Machine-learning estimates.

1. Ag3Al2LiS2Te3 [C2, monoclinic], Va_S[0] defect, sulfur chemical potential at its upper limit: ML-r2SCAN formation energy 2.8 eV